These calculated values have been blurred a little, so none is exact.

In the approximate HSE06 hybrid DFT description of fluorine on the oxygen site complexed with magnesium on the hafnium site in HZO (HfZrO4) (Pc, #7, ordered alloy structure) (remark: the host may rearrange around F_O–Mg_Hf(+1)), the metastable transition level above valence band (+1/0) is 1.60 eV.
With the approximate r2SCAN+rVV10 with HSE06 band edges functional, the electron barrier from the lower sheet into the upper for a BiOI/SnSe2 van der Waals heterostructure works out to 0.48 eV.
Q: What is the approximate HSE06 hybrid DFT top of the highest hop in which the guest moves for vacancy-mediated gallium diffusion on the zinc sublattice in wurtzite zinc oxide (P63mc, #186, 1- charge state)? A: about 1.83 eV.
The entry for a GaSe/ZrNBr van der Waals heterostructure (remark: this method failed a lab check: barrier for holes) records the approximate r2SCAN+rVV10 with HSE06 band edges hole barrier from the lower sheet into the upper as -0.67 eV.
If approximate r2SCAN+rVV10 with HSE06 band edges is used for a BiTeBr/Sb2Te3 van der Waals heterostructure (remark: unreliable, as it has next to no gap), the resulting electron barrier from the lower sheet into the upper is about -1.00 eV.
System: GaAs0.25Sb0.75/In0.5625Al0.125Ga0.3125As on InP(001); functional: approximate HSE06 + SOC; electron barrier from the first layer into the second: about -0.79 eV.
The entry for Cu_i at the In0.5Ga0.5P/GaAs(001) heterointerface (1.56×10¹⁴ atoms/cm²) records the approximate r2SCAN meta-GGA energy relative to the main interface site (as an interstitial, in the interior of GaAs) as 0.22 eV.
With approximate r2SCAN meta-GGA, the segregation energy (from the interior of Si) for Ge on (001) Si with Sn substitution for either Ge or Si at the interface (0.84×10¹⁴ atoms/cm²) is 0.0 eV.
When arsenic on a lattice site complexed with interstitial nickel in c-silicon is treated with approximate HSE06 hybrid DFT, the binding energy (positive if they attract) (Fermi level at the valence band's top) is -0.1 eV.
